Surrogate-model predictions

1. α-quartz SiO2 (P3221), S on O's site next to Sc on Si's site: ML-HSE06 equilibrium binding energy at mid-gap 0.35 eV
2. 3C-SiC (F-43m), Ga occupying one C site as a nearest neighbour of the Na interstitial: estimated HSE06 binding energy of the +2 complex 0.09 eV
3. rock-salt MgO, Se_O-V_Mg pair: surrogate HSE06 binding energy of the pair in charge state +1 4.55 eV
4. monoclinic Ga2O3, Li_Ga-Mn_Ga complex: estimated HSE06 binding energy for all-neutral constituents 1.41 eV
5. InGaZnO4 (P2/m), complex of a N_O substitution and a Ti_In substitution, an ordered alloy: ML-predicted HSE06 binding energy (positive if they attract) (N_O(+4) + Ti_In(+1) → N_O–Ti_In(+5)) -1.36 eV
6. zinc-blende BAs, first-neighbour pair formed by Si substituting for As and the Ca-on-B substitution: ML-estimated HSE06 binding energy for Ca_B(0) + Si_As(-1) → Ca_B–Si_As(-1) 0.26 eV
7. rutile TiO2, Be_Ti-Zr_Ti complex: ML-estimated HSE06 reaction energy gain for Be_Ti(-2) + Zr_Ti(0) → Be_Ti–Zr_Ti(-2) 0.03 eV
8. monoclinic ZrO2 (P21/c), Te occupying one O site paired with one B atom in place of a host Zr atom at nearest-neighbour distance: ML-HSE06 binding energy for E_F pinned at mid-gap 2.22 eV
9. Hf0.5Zr0.5O2 in hafnia's polar orthorhombic form, with Hf and Zr in alternate (001) planes, magnesium replacing a hafnium atom beside beryllium in place of one hafnium atom: estimated HSE06 energy lowering upon pairing, Be_Hf(0) + Mg_Hf(0) → Be_Hf–Mg_Hf(0) 1.99 eV
10. zinc-blende GaAs, As_Ga substitution next to a Cr interstitial: ML-estimated HSE06 Fermi-level-dependent binding energy at the conduction band's bottom 0.91 eV
11. silicon, nearest-neighbor pair of Ta at a Si site and an Ag_Si substitution: ML-estimated HSE06 binding energy associated with Ag_Si(-1) + Ta_Si(0) → Ag_Si–Ta_Si(-1) 1.59 eV
12. monoclinic HfO2, interstitial iron paired with an extra, interstitial manganese atom: ML-predicted HSE06 binding energy of the complex formed via Fe_i(+2) + Mn_i(+2) → Fe_i–Mn_i(+4) -0.5 eV
13. α-Al2O3 (R-3c), N_O-Na_Al pair: estimated HSE06 binding energy with pair and constituents neutral 2.51 eV
14. hexagonal La2O3, Zr on La's site next to interstitial Be: ML-predicted HSE06 binding energy (positive if they attract) (Zr_La(+1) + Be_i(0) → Zr_La–Be_i(+1)) 0.46 eV
15. BN (F-43m), nearest-neighbour pair of Lu at a site normally held by B and the Mo-on-B substitution: surrogate HSE06 binding energy (positive if they attract) (Lu_B(0) + Mo_B(-1) → Lu_B–Mo_B(-1)) 0.83 eV
16. wurtzite AlN (P63mc), Lu_Al-Sc_Al pair: ML-estimated HSE06 binding energy for all-neutral constituents -0.05 eV
17. wurtzite ZnO, S substituting for O and the O_i defect on neighbouring sites: surrogate HSE06 binding energy for E_F pinned at the valence band's top 1.37 eV
18. wurtzite BeO (P63mc), B_Be-Ga_O complex: ML-estimated HSE06 energy released by the reaction B_Be(+1) + Ga_O(+3) → B_Be–Ga_O(+4) 0.12 eV
19. zinc-blende InP (F-43m), Zn on the In sublattice paired with Ge on the In sublattice at nearest-neighbour distance: ML-HSE06 binding energy (positive if they attract) (between neutral defects) 1.63 eV
20. C-type Y2O3, Li-on-Y substitution adjacent to K at an interstitial site: estimated HSE06 binding energy (Fermi level at mid-gap) 1.35 eV
21. bixbyite In2O3 (Ia-3), P_O-Zr_In complex: ML-estimated HSE06 binding energy (Fermi level at the host's own trapped hole's level) -1.54 eV
22. CaF2 (Fm-3m), Si at a site normally held by Ca with one H atom in an interstitial position as its nearest neighbour: ML-estimated HSE06 binding energy (positive if they attract) (Si_Ca(+2) + H_i(+1) → Si_Ca–H_i(+3)) 0.11 eV
23. rutile GeO2 (P42/mnm), Ag on the Ge site next to substitutional Sb on the Ge sublattice: ML-predicted HSE06 fixed-charge binding energy (q = -1) 0.95 eV
24. bixbyite Sc2O3, Cd on Sc's site next to Fe on Sc's site: ML-predicted HSE06 complex binding energy, Cd_Sc(+1) + Fe_Sc(+2) → Cd_Sc–Fe_Sc(+3) -0.26 eV